Q: What does ML-r2SCAN give for Vac_Tb⁰ in Tb2Mn2Fe [C2/c] (Tb-rich)?
A: The formation energy is 2.47 eV.

Q: What does an ML model of a learned potential give for Si11Sb18Se44S27 glass?
A: The density is 3.81 g/cm³.

Q: What does ML-r2SCAN with HSE06 band edges give for Hf_Al in ScAlTeO6 [P-31c] (in the growth that favours it most) (remark: further charges may be stable)?
A: The formation energy with Fermi level in mid gap is 0.96 eV.

Task: estimate the ML-RPBE result for Cr4GeSe7(0001) [P-3m1].
Answer: adsorption energy of CO by RPBE -0.37 eV

Q: What does ML-r2SCAN+rVV10 give for a dilute Ba impurity in Sb [R-3m]?
A: The heat of solution from its element is -1.12 eV.

Q: What does ML-r2SCAN give for Ca4LaZn2N5 [R3]?
A: The mean lattice thermal conductivity with one isotope of each element at 300 K by the Boltzmann equation in r2SCAN is 3.6 W/(m K).

Task: estimate the ML model of a dielectric-dependent hybrid + SOC result for the interface of Ba0.5Pb0.5TiO3 with KTa0.75Nb0.25O3, coherently strained to (001)-oriented SrHfO3 (remark: this method failed a lab check).
Answer: electron barrier from the first layer into the second 0.08 eV

Q: What does ML-r2SCAN+rVV10 give for P0.89Si0.11O2.45 glass (remark: a learned potential made the glass)?
A: The formation energy is -2.27 eV/atom.

Task: estimate the ML-r2SCAN+rVV10 result for orthorhombic BaCO3(001) with an ε-ZnO2H2(001) overlayer, coincidence cell 4 (remark: this method failed a lab check).
Answer: work of separation 0.82 J/m²

Task: estimate the ML-r2SCAN result for Mg3VC4 [R-3m].
Answer: bulk modulus 140 GPa

Task: estimate the ML-r2SCAN result for CuMg2IrO6 [R3].
Answer: electronic permittivity 14.2

Q: What does ML-r2SCAN with HSE06 band edges give for TiB2 on top of Si(100), with Mo segregated at the interface (remark: this method failed a lab check)?
A: The electron barrier is 0.43 eV.

Task: estimate the ML-r2SCAN+U+rVV10 and HSE06 result for Sb10H16FeO10 [P-1].
Answer: electronic permittivity 4.46

Q: What does ML-r2SCAN give for SrGeTe2 [Pm]?
A: The shear modulus is 18.7 GPa.

Task: estimate the ML-r2SCAN with hybrid band edges result for a-Sc0.7B0.3N on GaN (remark: a learned potential made the glass; this method failed a lab check).
Answer: electron barrier 0.76 eV

Task: estimate the ML-r2SCAN+rVV10 with HSE06 band edges result for Vac_Co in Li4CoFeS4 [P3m1] (in the growth that favours it most) (remark: further charges may be stable).
Answer: formation energy with Fermi level in mid gap 0.78 eV

Q: What does ML-r2SCAN give for Li2SrMg2SiTe2 [R-3m]?
A: The electronic permittivity by r2SCAN is 7.49.

Task: estimate the ML-r2SCAN+rVV10 result for the (010) surface of Dy3CS2 [Immm].
Answer: work function 2.48 eV

Q: What does ML-r2SCAN give for Ba2TiO4 [I4/mmm]?
A: The electron effective mass is 0.69 electron masses.

Q: What does ML-r2SCAN+rVV10 give for AlSiSe [R-3m] (at 300 K)?
A: The isotopically pure lattice thermal conductivity is 30.6 W/(m K).

Q: What does ML-r2SCAN+rVV10 give for non-crystalline Ga95Sn5 (remark: a learned potential made the glass)?
A: The density is 5.88 g/cm³.

Q: What does ML-RPBE give for Hf4NbN4(1 1 0) [I41/acd]?
A: The adsorption energy of C by RPBE is 0.62 eV.

Q: What does ML-r2SCAN give for amorphous Hf39Ta31Nb30 oxide (remark: a learned potential made the glass)?
A: The static dielectric constant is 19.0.

Q: What does an ML model of a learned potential give for Al0.69Si0.31O1.183N0.315 glass?
A: The density is 2.83 g/cm³.

Task: estimate the ML-r2SCAN result for Sr4Al2TeSe2S4 [Cm] (temperature: 300).
Answer: mean lattice thermal conductivity with one isotope of each element at 300 K by the Boltzmann equation in r2SCAN 0.93 W/(m K)

Task: estimate the ML-PBEsol result for CrCoNi3(0 0 1) [P21/m].
Answer: surface energy 2.60 J/m²

Q: What does ML-r2SCAN+rVV10 with HSE06 band edges give for Cu(111) on MgF2(100) (rutile structure)?
A: The electron barrier is 2.81 eV.

Q: What does ML-r2SCAN+rVV10 give for Cd2Ga2Se5 [R3m]?
A: The estimated band gap is 0.00 eV.

Q: What does ML-r2SCAN with hybrid band edges give for amorphous Dy2Si2O7 on Ge (remark: a learned potential made the glass; this method failed a lab check; 4f levels left out)?
A: The electron barrier is 3.42 eV.

Task: estimate the ML-r2SCAN on a learned potential's paths result for vacancy-mediated Se self-diffusion in NiSe2 [Pa-3] (path: the easiest).
Answer: migration barrier 1.62 eV

Task: estimate the ML-r2SCAN with HSE06 band edges result for HfRh3 on Si(111), with segregated Sb (remark: this method failed a lab check).
Answer: electron barrier 0.53 eV

Q: What does ML-r2SCAN+rVV10 give for Rb4Li8Bi3 [P-3m1]?
A: The formation energy is -0.42 eV per atom.